{"formula": "IrV3O9", "sg": "Cc", "xc": "ML-r²SCAN", "elastic constant (C12) [GPa]": 27}